{"compound": "orthorhombic B6Cr2Nb3", "space_group": "Cmmm", "method": "ML-DFT-r2SCAN", "stiffness coefficient c66 [GPa]": 223.4}